# Values estimated by a neural network (not calculations)

Crystal; Functional; Remark; Estimated Eg (with band tails) [eV]
silicon yttrium oxynitride glass (Si₀.₆₅Y₀.₃₅O₁.₅₁₅N₀.₂₀₇); ML-r2SCAN; a learned potential made the glass; 3.99
germanium strontium oxynitride glass (Ge₀.₉₃Sr₀.₀₇O₀.₉₆₅N₀.₆₄₃); ML-r2SCAN; a learned potential made the glass; 2.54
amorphous Si88Ti12 oxynitride with 20% N; ML-r2SCAN; a learned potential made the glass; 2.23
Mg₀.₅₃Ge₀.₄₇O₁.₄₇ glass; ML-HSE06; a learned potential made the glass; 4.57